Calculated results with some random noise added

Crystal  Symmetry  System  Functional  Result
wurtzite GaN  P63mc  one Fe atom in place of a host Ga atom and a single B atom replacing Ga side by side  approximate HSE06  location of ε(+1/0) above the valence band edge 0.43 eV
α-quartz SiO2  -  phosphorus on the silicon site beside gallium replacing a silicon atom  approximate HSE06  transition level for +1/0 relative to the VBM 0.75 eV